Estimates for ideal, clean interfaces

Calculations on Ti3Ge(110)/Rh(110) with ML-predicted r²SCAN+rVV10 yield a work of separation of 5.2 J/m².
With ML-predicted r²SCAN+rVV10, we obtain for I4/mcm Nb5Si3(101) on Pm-3m Pd3Sn(111) a work of separation of 3.3 J/m².
With ML-predicted r²SCAN+rVV10, we obtain for HfSiO4(100)/TlInS2(0001) a work of separation of 0.3 J/m².
Calculations on Pt2Si(112)/TiAl(110) with ML-predicted r²SCAN+rVV10 yield a work of separation of 3.6 J/m².
Calculations on YCu5(0001)/BaMg2As2(0001) with ML-predicted r²SCAN+rVV10 (remark: this method failed a lab check: work of separation) yield a work of separation of 1.5 J/m².
With ML-predicted r²SCAN+rVV10, we obtain for FeAl3Si2(001)/PbSe(110) (remark: this method failed a lab check: work of separation) a work of separation of 1.2 J/m².
With ML-predicted r²SCAN+rVV10, we obtain for Ba(110)/Ga-terminated Ti2GaC(0001) (211 MAX structure) (remark: this method has passed no lab check, and failed one on pairs that react) a work of separation of 1.9 J/m².
Calculations on Hf(10-10)/GaP(110) with ML-predicted r²SCAN+rVV10 (remark: this method failed a lab check: work of separation) yield a work of separation of 2.9 J/m².
With ML-predicted r²SCAN+rVV10, we obtain for InTe(100)/MoP2(010) a work of separation of 0.7 J/m².
Calculations on Cu3Al(001)/PdTe2(0001) with ML-predicted r²SCAN+rVV10 yield a work of separation of 1.4 J/m².
Calculations on NbB2(0001)/Ru4Si3(001) with ML-predicted r²SCAN+rVV10 yield a work of separation of 5.3 J/m².
With ML-predicted r²SCAN+rVV10, we obtain for NiGe(011)/ScAlCO(01-12) (remark: this method failed a lab check: work of separation) a work of separation of 1.4 J/m².
With ML-predicted r²SCAN+rVV10, we obtain for La(111) on BaWO4(001) (scheelite structure) (remark: this method failed a lab check: a work of adhesion's change between two substrates) a work of separation of 0.9 J/m².